These calculated values have been blurred a little, so none is exact.

In the approximate r²SCAN description of the Ga–vacancy pair moving on the Ti sublattice in Ti (titanium) (No. 194, hcp), the vacancy–solute binding energy (positive values indicate attraction) is -0.01 eV.
As for the Ni–vacancy pair moving on the Ta sublattice in Ta (elemental tantalum) (No. 229, bcc), the vacancy–solute binding energy (positive values indicate attraction) with approximate r²SCAN comes out at 0.42 eV.
The approximate r²SCAN prediction for the vacancy–solute binding energy (positive values indicate attraction) of W migration by the vacancy mechanism in Ti (P63/mmc, hcp, on Ti's site, paired with a vacancy of Ti) is 0.09 eV.
What does approximate r²SCAN give for the vacancy–solute binding energy (positive values indicate attraction) of the Au–vacancy pair moving on the Pt sublattice in Pt (platinum) (No. 225, fcc)? about 0.03 eV.
We report the approximate r²SCAN vacancy–solute binding energy (positive values indicate attraction) for the Mg–vacancy pair moving on the Nb sublattice in Nb (columbium) (No. 229, bcc) as about 0.3 eV.
In this work, the vacancy–solute binding energy (positive values indicate attraction) for the Mn–vacancy pair moving on the Ta sublattice in Ta (elemental tantalum) (No. 229, bcc) at the approximate r²SCAN level is 0.30 eV.
In the approximate r²SCAN description of the Sn–vacancy pair moving on the W sublattice in W (wolfram) (No. 229, bcc), the vacancy–solute binding energy (positive values indicate attraction) is 0.89 eV.
Approximate r²SCAN puts the vacancy–solute binding energy (positive values indicate attraction) for the Pd–vacancy pair moving on the Pt sublattice in Pt (platinum) (No. 225, fcc) at about 0.0 eV.
In approximate r²SCAN, the vacancy–solute binding energy (positive values indicate attraction) associated with the Ta–vacancy pair moving on the Cu sublattice in Cu (copper) (No. 225, fcc) is 0.1 eV.
